Surrogate-model predictions

zinc-blende CdTe (F-43m), Mg on Cd's site next to interstitial Na by ML-estimated HSE06 -> binding energy (positive if they attract) (between neutral defects) 0.04 eV
wurtzite AlN, chlorine replacing a nitrogen atom paired with interstitial nitrogen by ML-HSE06 -> binding energy when E_F lies at the valence band's top -2.75 eV
α-Al2O3, 1NN complex of Hf on the Al sublattice with the Cu interstitial by ML-predicted HSE06 -> energy lowering upon pairing, Hf_Al(0) + Cu_i(-1) → Hf_Al–Cu_i(-1) 1.84 eV
wurtzite GaN (P63mc), Y_Ga substitutional defect in the first coordination shell of the C_Ga substitutional defect by surrogate HSE06 -> fixed-charge binding energy for C_Ga(+1) + Y_Ga(0) + e⁻ → C_Ga–Y_Ga(0) 0.75 eV
monoclinic HfO2, Mo at a Hf site next to Re substituting for Hf by estimated HSE06 -> binding energy with the Fermi level at the host's own trapped hole's level -1.22 eV
InGaZnO4 (P2/m), Be on Zn's site next to Si on Zn's site, an ordered alloy by ML-predicted HSE06 -> binding energy with pair and constituents neutral 0.15 eV
4H-SiC (P63mc), nearest-neighbor pair of interstitial nickel and a missing silicon atom by ML-predicted HSE06 -> defect-pair binding energy for v_Si(-1) + Ni_i(0) → v_Si–Ni_i(-1) 2.87 eV
HfZrO4 (Pc), Sc_Hf-Y_Hf pair, an ordered alloy by surrogate HSE06 -> stabilization energy of the pair in Sc_Hf(+1) + Y_Hf(+1) → Sc_Hf–Y_Hf(+2) 0.91 eV